{"formula": "RbY2CuO4", "sg": "P-62c, #190", "xc": "ML-r²SCAN", "high-frequency edge of the phonon DOS [cm⁻¹]": 703}
{"formula": "CaIr2In9", "sg": "P6/mmm, #191", "xc": "ML-r²SCAN", "high-frequency edge of the phonon DOS [cm⁻¹]": 222}
{"formula": "Bi2F5AgS", "sg": "I-4m2, #119", "xc": "ML-r2SCAN+rVV10", "high-frequency edge of the phonon DOS [cm⁻¹]": 448}
{"formula": "KBa3NbO6", "sg": "R-3c, #167", "xc": "ML-r²SCAN", "high-frequency edge of the phonon DOS [cm⁻¹]": 644}
{"formula": "Li2CuVS4", "sg": "P-42m, #111", "xc": "ML-r²SCAN", "high-frequency edge of the phonon DOS [cm⁻¹]": 504}
{"formula": "Fr2CsPu6Cl18", "sg": "P1, #1", "xc": "ML-r2SCAN+U+rVV10", "high-frequency edge of the phonon DOS [cm⁻¹]": 259}
{"formula": "Cs2MnV2O6I2", "sg": "Cmm2, #35", "xc": "ML-r2SCAN+U", "high-frequency edge of the phonon DOS [cm⁻¹]": 1024}
{"formula": "K3VS4", "sg": "Pnma, #62", "xc": "ML-r2SCAN+rVV10", "high-frequency edge of the phonon DOS [cm⁻¹]": 512}
{"formula": "BSbO3", "sg": "P2/m", "xc": "ML-r2SCAN+rVV10", "high-frequency edge of the phonon DOS [cm⁻¹]": 1420}
{"formula": "ScRbF4", "sg": "P3_121, #152", "xc": "ML-r²SCAN", "high-frequency edge of the phonon DOS [cm⁻¹]": 603}
{"formula": "Sc4Ni7Ge6", "sg": "Im-3m", "xc": "ML-r²SCAN", "high-frequency edge of the phonon DOS [cm⁻¹]": 286}
{"formula": "Y2(SO4)3", "sg": "C2/c, #15", "xc": "ML-r²SCAN", "high-frequency edge of the phonon DOS [cm⁻¹]": 1328}